Learned estimates of DFT results for real and hypothetical materials

According to ML-r2SCAN with HSE06 band edges, a P vacancy defect in zinc germanium phosphide (ZnGeP2) in #122 (in the growth limit that most favours this defect) (remark: further charges may be stable) has an E_f(q = +2, E_F = E_VBM) of 1.70 eV. According to ML-r2SCAN with HSE06 band edges, a S-on-Fr antisite defect in Fr2LiPS4 in #70 (in the growth limit that most favours this defect) (remark: further charges may be stable) has an E_f(q = +2, E_F = E_VBM) of 0.78 eV. According to ML-r2SCAN with HSE06 band edges, a Ge vacancy defect in ScGe3N5 in #4 (in the growth limit that most favours this defect) (remark: further charges may be stable) has an E_f(q = +2, E_F = E_VBM) of 2.94 eV. At the ML-r2SCAN with HSE06 band edges level, a Se vacancy defect in MgBa3Se4 in #215 (in the growth limit that most favours this defect) (remark: further charges may be stable) shows an E_f(q = +2, E_F = E_VBM) of -3.15 eV. According to ML-r2SCAN with HSE06 band edges, As on Sr's site in Sr4As2S in I-42d (in the growth that favours it most) (remark: further charges may be stable) has an E_f(q = +2, E_F = E_VBM) of 1.13 eV. At the ML-r2SCAN with HSE06 band edges level, Cu on Mg's site in Mg3P2 in Ia-3 (in the growth that favours it most) (remark: further charges may be stable) shows an E_f(q = +2, E_F = E_VBM) of 1.28 eV. According to ML-r2SCAN with HSE06 band edges, C on O's site in Bi8GeSi7O28 in Cm (in the growth that favours it most) (remark: further charges may be stable) has an E_f(q = +2, E_F = E_VBM) of 2.33 eV. According to ML-r2SCAN with HSE06 band edges, Ca vacancy in CaGeO3 in Pnma (in the growth that favours it most) (remark: further charges may be stable) has an E_f(q = +2, E_F = E_VBM) of 3.03 eV. At the ML-r2SCAN with HSE06 band edges level, an Y vacancy defect in FeYO3 in #167 (in the growth limit that most favours this defect) (remark: further charges may be stable) shows an E_f(q = +2, E_F = E_VBM) of 2.63 eV. At the ML-r2SCAN with HSE06 band edges level, a S vacancy defect in strontium sulfide (SrS) in #160 (in the growth limit that most favours this defect) (remark: further charges may be stable) shows an E_f(q = +2, E_F = E_VBM) of -4.18 eV. According to ML-r2SCAN with HSE06 band edges, interstitial Hf in Ag3InHfO5 in #11 (in the growth limit that most favours this defect) (remark: further charges may be stable) has an E_f(q = +2, E_F = E_VBM) of 3.24 eV. At the ML-r2SCAN with HSE06 band edges level, Li on the Ca site in calcium stannate (CaSnO3) in #62 (in the growth limit that most favours this defect) (remark: further charges may be stable) shows an E_f(q = +2, E_F = E_VBM) of 0.85 eV. At the ML-r2SCAN with HSE06 band edges level, a S vacancy defect in As4SnS7 in #7 (in the growth limit that most favours this defect) (remark: further charges may be stable) shows an E_f(q = +2, E_F = E_VBM) of -0.27 eV. According to ML-r2SCAN with HSE06 band edges, a Se vacancy defect in thallium indium diselenide (TlInSe2) in #122 (in the growth limit that most favours this defect) (remark: further charges may be stable) has an E_f(q = +2, E_F = E_VBM) of 0.21 eV. At the ML-r2SCAN with HSE06 band edges level, Mg on the La site in lanthana (La2O3) in #164 (in the growth limit that most favours this defect) (remark: further charges may be stable) shows an E_f(q = +2, E_F = E_VBM) of 0.93 eV. At the ML-r2SCAN with HSE06 band edges level, interstitial O in YHoSeO2 in #2 (in the growth limit that most favours this defect) (remark: further charges may be stable) shows an E_f(q = +2, E_F = E_VBM) of 1.79 eV. According to ML-r2SCAN+rVV10 with HSE06 band edges, Co on the Ga site in Ga4AlSb5 in #160 (in the growth limit that most favours this defect) (remark: further charges may be stable) has an E_f(q = +2, E_F = E_VBM) of 2.75 eV. According to ML-r2SCAN+rVV10 with HSE06 band edges, interstitial P in Al7GaP4N4 in #14 (in the growth limit that most favours this defect) (remark: further charges may be stable) has an E_f(q = +2, E_F = E_VBM) of 2.18 eV. At the ML-r2SCAN with HSE06 band edges level, S on K's site in K2SO3 in P-3 (in the growth that favours it most) (remark: further charges may be stable) shows an E_f(q = +2, E_F = E_VBM) of -0.40 eV. At the ML-r2SCAN+rVV10 with HSE06 band edges level, Sb on the Te site in barium telluride (BaTe) in #225 (in the growth limit that most favours this defect) (remark: further charges may be stable) shows an E_f(q = +2, E_F = E_VBM) of 0.76 eV. According to ML-r2SCAN with HSE06 band edges, a Li-on-In antisite defect in LiIn2SbTe2 in #119 (in the growth limit that most favours this defect) (remark: further charges may be stable) has an E_f(q = +2, E_F = E_VBM) of 1.82 eV. At the ML-r2SCAN with HSE06 band edges level, a Sn vacancy defect in Cu2BeSnTe3S in #8 (in the growth limit that most favours this defect) (remark: further charges may be stable) shows an E_f(q = +2, E_F = E_VBM) of 2.37 eV. At the ML-r2SCAN with HSE06 band edges level, N on O's site in La4Al2O9 in P21/c (in the growth that favours it most) (remark: further charges may be stable) shows an E_f(q = +2, E_F = E_VBM) of -1.51 eV. According to ML-r2SCAN with HSE06 band edges, interstitial O in BaCa(CO3)2 in Pmc21 (in the growth that favours it most) (remark: further charges may be stable) has an E_f(q = +2, E_F = E_VBM) of 2.31 eV. At the ML-r2SCAN with HSE06 band edges level, a Sn vacancy defect in NbAuSn in #216 (in the growth limit that most favours this defect) (remark: further charges may be stable) shows an E_f(q = +2, E_F = E_VBM) of 2.78 eV. According to ML-r2SCAN+rVV10 with HSE06 band edges, interstitial Se in KCeZnSe3 in #63 (in the growth limit that most favours this defect) (remark: further charges may be stable) has an E_f(q = +2, E_F = E_VBM) of 0.87 eV. According to ML-r2SCAN with HSE06 band edges, Fe on Ce's site in CeO2 in Fm-3m (in the growth that favours it most) (remark: further charges may be stable) has an E_f(q = +2, E_F = E_VBM) of 1.10 eV. According to ML-r2SCAN with HSE06 band edges, an As-on-Cu antisite defect in Sc2CuTeAsS6 in #14 (in the growth limit that most favours this defect) (remark: further charges may be stable) has an E_f(q = +2, E_F = E_VBM) of -0.19 eV. At the ML-r2SCAN with HSE06 band edges level, Se vacancy in Zn4S3Se in P-4m2 (in the growth that favours it most) (remark: further charges may be stable) shows an E_f(q = +2, E_F = E_VBM) of -0.93 eV. At the ML-r2SCAN with HSE06 band edges level, Li on the Ca site in calcium gallate (CaGa2O4) in #33 (in the growth limit that most favours this defect) (remark: further charges may be stable) shows an E_f(q = +2, E_F = E_VBM) of 1.20 eV. According to ML-r2SCAN+rVV10 with HSE06 band edges, N on the Te site in Bi4Te3Se6 in #1 (in the growth limit that most favours this defect) (remark: further charges may be stable) has an E_f(q = +2, E_F = E_VBM) of 3.52 eV. According to ML-r2SCAN+rVV10 with HSE06 band edges, Eu on the Bi site in Bi2OS2 in #129 (in the growth limit that most favours this defect) (remark: further charges may be stable) has an E_f(q = +2, E_F = E_VBM) of 0.72 eV.